Estimates for ideal, clean interfaces

Within surrogate r2SCAN+rVV10, a cubic LaNi2(111)/trigonal Ta2C(10-10) stack is found to have a work of separation of 4.3 J/m².

Within surrogate r2SCAN+rVV10, a CrB-type TaB(010)/tetragonal WSi2(001) stack is found to have a work of separation of 5.6 J/m².

Within surrogate r2SCAN+rVV10, a rhombohedral Ni3Se2(10-11)/orthorhombic PbO(100) stack (remark: this method failed a lab check: work of separation) is found to have a work of separation of 0.3 J/m².

Within surrogate r2SCAN+rVV10, an orthorhombic BaPd(010)/cubic Laves phase PrPt2(110) stack is found to have a work of separation of 1.8 J/m².

a trigonal PtSe2(0001)/CsCl-type ThTe(110) stack was studied in surrogate r2SCAN+rVV10, where its work of separation equals 1.3 J/m².

a β-YSF(0001)/orthorhombic YF3(101) stack was studied in surrogate r2SCAN+rVV10, where its work of separation equals 1.1 J/m².

Fm-3m PaN(100) on I4/mmm Ba2ZrS4(001) was studied in surrogate r2SCAN+rVV10 (remark: this method failed a lab check: work of separation), where its work of separation equals 1.2 J/m².

Within surrogate r2SCAN+rVV10, a L21 Co2MnGe(100)/hexagonal LaCu2(10-11) stack is found to have a work of separation of 3.3 J/m².